# Values estimated by a neural network for materials that may not exist

At the ML-r2SCAN level, monoclinic LiSn₂As₃O₁₂ [#11] (remark: without LO-TO splitting) shows a maximum zone-center phonon frequency (no LO-TO splitting) of 997 cm^-1. According to ML-r²SCAN+rVV10, rhombohedral CdRb₄F₆ [#167] (remark: without LO-TO splitting) has a maximum zone-center phonon frequency (no LO-TO splitting) of 357 cm^-1. According to ML-r²SCAN+rVV10, KCu2TaSe4 [Ama2] (remark: without LO-TO splitting) has a maximum zone-center phonon frequency (no LO-TO splitting) of 298 cm^-1. According to ML-r²SCAN+rVV10, orthorhombic AlSr₃Se₄Cl [#62] (remark: without LO-TO splitting) has a maximum zone-center phonon frequency (no LO-TO splitting) of 431 cm^-1. At the ML-r²SCAN+U level, kieserite-type CoSeO₄·H₂O (remark: without LO-TO splitting) shows a maximum zone-center phonon frequency (no LO-TO splitting) of 3421 cm^-1. According to ML-r²SCAN+rVV10, hexagonal In₂VSe₄ [#194] (remark: without LO-TO splitting) has a maximum zone-center phonon frequency (no LO-TO splitting) of 271 cm^-1. According to ML-r2SCAN, orthorhombic Os₆Fe₆Ta₅Sc₂Zr₅ [#25] (remark: without LO-TO splitting) has a maximum zone-center phonon frequency (no LO-TO splitting) of 296 cm^-1. At the ML-r²SCANh level, monoclinic ZnSr₅O₆ [#12] (remark: without LO-TO splitting) shows a maximum zone-center phonon frequency (no LO-TO splitting) of 495 cm^-1. At the ML-r²SCAN+rVV10 level, RuICl2 [Cmcm] (remark: without LO-TO splitting) shows a maximum zone-center phonon frequency (no LO-TO splitting) of 325 cm^-1. According to ML-r2SCAN, In24O33(TaO4)2 [P222] (remark: without LO-TO splitting) has a maximum zone-center phonon frequency (no LO-TO splitting) of 765 cm^-1. At the ML-r²SCANh level, monoclinic In₃BN₄ [#8] (remark: without LO-TO splitting) shows a maximum zone-center phonon frequency (no LO-TO splitting) of 869 cm^-1. At the ML-r2SCAN level, orthorhombic AlMgON [#29] (remark: without LO-TO splitting) shows a maximum zone-center phonon frequency (no LO-TO splitting) of 769 cm^-1.